Rough figures, taken from calculations and perturbed at random.

Approximate r2SCAN+rVV10 | I4/mmm MoSi2(001) on Pmn21 Cu2HgSiS4(110) (remark: this method failed a lab check: work of separation) | ideal work of separation (W$_{sep}$) | about 0.97 J m-2
For P-3m1 SrMg2N2(10-11) on P-421m AgYTe2(001), we find the approximate r2SCAN+rVV10 ideal work of separation (W$_{sep}$) to be about 0.35 J m-2.
Turning to cubic cobalt monosilicide (111)/rhombohedral LiRhO$_{2}$ (0001) (remark: this method failed a lab check: work of separation), the approximate r2SCAN+rVV10 ideal work of separation (W$_{sep}$) amounts to about 0.86 J m-2.
Based on approximate r2SCAN+rVV10, the separation work for Mg(0001) on B-ended TaB2(0001) (aluminium diboride structure) is estimated at 3.20 J m-2.
